a film of cubic HfIr3(111) on tetragonal AgGaSe2(110) was studied in ML-r²SCAN+rVV10 with HSE06 band edges (remark: this method failed a lab check), where its Schottky barrier Φ_n equals 0.04 eV.
a film of hexagonal VP(10-10) on cubic GaAs(110) was studied in ML-r²SCAN+rVV10 with HSE06 band edges (remark: this method failed a lab check), where its Schottky barrier Φ_n equals 0.69 eV.
Within ML-r²SCAN+rVV10 with HSE06 band edges, Fd-3m SrPd2(100) on R-3m Sb2Te3(0001) (remark: this method failed a lab check) is found to have a Schottky barrier Φ_n of -0.08 eV.
Within ML-r²SCAN+rVV10 with HSE06 band edges, a film of tetragonal Mo3B2(100) on cubic Xe(100) (remark: this method failed a lab check) is found to have a Schottky barrier Φ_n of 2.19 eV.
Within ML-r²SCAN+rVV10 with HSE06 band edges, a film of cubic Au(100) on tetragonal YPO4(110) (remark: this method failed a lab check) is found to have a Schottky barrier Φ_n of 3.77 eV.
a film of hexagonal Cr2AlC(0001) on tetragonal CuGaSe2(110) was studied in ML-r²SCAN+rVV10 with HSE06 band edges (remark: this method failed a lab check), where its Schottky barrier Φ_n equals 0.14 eV.
a film of trigonal PdTe2(0001) on tetragonal ZnSiAs2(110), lattice match 2 was studied in ML-r²SCAN+rVV10 with HSE06 band edges (remark: this method failed a lab check), where its Schottky barrier Φ_n equals 1.11 eV.
Within ML-r²SCAN+rVV10 with HSE06 band edges, a film of hexagonal Ti2GaN(0001) on monoclinic Lu2WO6(001) (remark: this method failed a lab check) is found to have a Schottky barrier Φ_n of 0.62 eV.
Within ML-r²SCAN+rVV10 with HSE06 band edges, a film of monoclinic Ni5Ge3(100) on cubic ThNiSn(100) (remark: this method failed a lab check) is found to have a Schottky barrier Φ_n of 0.01 eV.
Within ML-r²SCAN+rVV10 with HSE06 band edges, a film of hexagonal NdGa2(10-12) on orthorhombic GeS(100) (remark: this method failed a lab check; 4f levels left out) is found to have a Schottky barrier Φ_n of 0.52 eV.
a film of orthorhombic NiSb2(010) on cubic KH(100) was studied in ML-r²SCAN+rVV10 with HSE06 band edges (remark: this method failed a lab check), where its Schottky barrier Φ_n equals 3.43 eV.
a film of trigonal Ti3O(10-11) on orthorhombic LaGaO3(100) was studied in ML-r²SCAN+rVV10 with HSE06 band edges (remark: this method failed a lab check), where its Schottky barrier Φ_n equals 1.28 eV.